Estimated by a model fitted to DFT

{"compound": "Rh(001) in contact with rock salt-structured HfC(110)", "method": "estimated r2SCAN+rVV10", "remark": "this method has passed no lab check, and failed one on pairs that react", "separation work [J m⁻²]": 5.36}
{"compound": "monoclinic MoO₂(010) deposited on rock-salt NdS(100)", "method": "estimated r2SCAN+rVV10", "ideal work of separation (W_sep) [J m⁻²]": 1.86}
{"compound": "hexagonal Ta₄AlC₃(0001) deposited on β′-TaRu(101)", "method": "estimated r2SCAN+rVV10", "ideal work of separation (W_sep) [J m⁻²]": 4.84}
{"compound": "WC-type MoP(0001) deposited on hexagonal Ru(0001)", "method": "estimated r2SCAN+rVV10", "ideal work of separation (W_sep) [J m⁻²]": 5.63}
{"compound": "tetragonal TiAl₃(001) deposited on fluorite-type HgF₂(110)", "method": "estimated r2SCAN+rVV10", "remark": "this method failed a lab check: work of separation", "ideal work of separation (W_sep) [J m⁻²]": 3.9}
{"compound": "cubic InP(100) deposited on rock-salt LiH(100)", "method": "estimated r2SCAN+rVV10", "ideal work of separation (W_sep) [J m⁻²]": 0.55}
{"compound": "Fm-3m VN(100) on F-43m GaN(100)", "method": "estimated r2SCAN+rVV10", "remark": "this method failed a lab check: work of separation", "ideal work of separation (W_sep) [J m⁻²]": 2.98}
{"compound": "cubic TiCoSb(110) deposited on monoclinic XeF₄(102̄)", "method": "estimated r2SCAN+rVV10", "ideal work of separation (W_sep) [J m⁻²]": 4.01}
{"compound": "anti-ThCr2Si2-type Gd₂BiO₂(101) deposited on body-centered tetragonal In(001)", "method": "estimated r2SCAN+rVV10", "ideal work of separation (W_sep) [J m⁻²]": 0.81}
{"compound": "I41/amd WB(112) on Im-3m Na(100)", "method": "estimated r2SCAN+rVV10", "ideal work of separation (W_sep) [J m⁻²]": 1.36}
{"compound": "I4/mcm CoSn2(110) on P-3m1 BaMg2As2(10-11)", "method": "estimated r2SCAN+rVV10", "remark": "this method failed a lab check: work of separation", "ideal work of separation (W_sep) [J m⁻²]": 0.92}
{"compound": "cubic CrN(100) deposited on rhombohedral CuRhO₂(101̄1)", "method": "estimated r2SCAN+rVV10", "ideal work of separation (W_sep) [J m⁻²]": 2.29}
{"compound": "cubic YH₂(110) deposited on tetragonal PdS(101)", "method": "estimated r2SCAN+rVV10", "remark": "this method failed a lab check: work of separation", "ideal work of separation (W_sep) [J m⁻²]": 2.85}
{"compound": "tetragonal MnIr(112) deposited on trigonal PtSe₂(0001)", "method": "estimated r2SCAN+rVV10", "ideal work of separation (W_sep) [J m⁻²]": 1.64}
{"compound": "rock-salt TbN(100) deposited on cubic ZrO₂(110)", "method": "estimated r2SCAN+rVV10", "ideal work of separation (W_sep) [J m⁻²]": 2.17}
{"compound": "hexagonal Co(101̄1) deposited on bcc Nb(111)", "method": "estimated r2SCAN+rVV10", "ideal work of separation (W_sep) [J m⁻²]": 4.32}